Estimated by a model fitted to DFT

According to ML-r2SCAN+rVV10, the monoclinic LaTaO₄ (001)/antifluorite Na₂O (110) interface has a work of separation (WoS) of 1.99 J m-2.